Estimates from a network trained on simulations for known or invented materials:

Compound  Space group  Method  B0 [GPa]
Tm3Pd5Si  Imma  ML-r2SCAN+rVV10  132
Cd2PoTe  P-4m2  ML-r2SCAN+rVV10  39.1
Li3Th4Si8S6  P31m  ML-r2SCAN meta-GGA  56
SrSn(PO4)2  C2221  ML-r2SCAN meta-GGA  75
Y6Al6Fe5Co6Sn9  Cm  ML-r2SCAN meta-GGA  93
Y4Co4Ga  C2/m  ML-r2SCAN meta-GGA  77
BiTe3  Cmcm  ML-r2SCAN+rVV10  41.9
ZrTi3BPt2C2  Pmn21  ML-r2SCAN meta-GGA  222
ordered Ta2Sn0.5Ge0.5C  P-6m2  ML-r2SCAN meta-GGA  203
ScMoB3  Cmcm  ML-r2SCAN meta-GGA  248
Sr2TmGaSe5  Cmc21  ML-r2SCAN+rVV10  45.5
PdSnSe  Pca21  ML-r2SCAN meta-GGA  96
Cu4Ti7S16  R3m  ML-r2SCAN meta-GGA  79
Tl2Bi6I3O18  P2221  ML-r2SCAN meta-GGA  59
Sr3Mn2FeO9  Imm2  ML-r2SCAN+U  165
Na3Nb9Al2Ga4O24  P3  ML-r2SCAN meta-GGA  118
Al3HgO  Pm-3m  ML-r2SCAN+rVV10  111
Pu6SbP2S3  C2/m  ML-r2SCAN meta-GGA  70
GdFe4Au3O12  Im-3  ML-r2SCAN+U  206
Y3Cu3(PO4)4  P-1  ML-r2SCAN+U  90
ordered Sr0.5Ca0.5GdCoO4  P21/m  ML-r2SCAN+U  151
SrLa3Gd4O12  R-3m  ML-r2SCAN meta-GGA  129
Rb2YAlReN5  P21  ML-r2SCAN meta-GGA  58
Cu5Sn7  I4mm  ML-r2SCAN meta-GGA  77